| Formula | Symmetry | Method | G [GPa] |
|---|---|---|---|
| Y$_3$N$_2$ | Fddd | ML-r²SCAN | 74 |
| ScIrOs$_2$ | Fm$\bar{3}$m | ML-r²SCAN+rVV10 | 131 |
| Mg2Al2Se4S | P-3m1 | ML-r²SCAN+rVV10 | 23 |
| Rb2PdO2 | Immm | ML-r²SCAN | 21 |
| thallium triiodide (TlI$_3$) | C2/m | ML-r²SCAN+rVV10 | 5 |
| Po$_{11}$Zn$_8$ | Pnma | ML-r²SCAN | 15 |
| ScSiO$_2$(BO$_3$) | P2$_1$/c | ML-r²SCAN | 78 |
| ZrRhAlGa | I-4m2 | ML-r²SCAN | 45 |
| CdIn$_{17}$Ga$_{18}$As$_{35}$Se | Pm | ML-r²SCAN+rVV10 | 35 |
| Zr$_4$WC | Imma | ML-r²SCAN | 58 |
| Ca$_3$CoRu$_2$O$_9$ | P$\bar{3}$m1 | ML-r²SCAN+U | 78 |
| AlGaSiNi$_3$ | P2 | ML-r²SCAN | 83 |
| monoclinic Tl3CdIF4 | C2/m, No. 12 | ML-r²SCAN+rVV10 | 10 |
| LiVMo$_2$In$_6$N$_{12}$ | R32 | ML-r²SCAN | 43 |
| Ta2MnNbFe2C | R-3m | ML-r²SCAN | 117 |
| CrFeB$_8$ | P2/m | ML-GGA-PBEsol | 239 |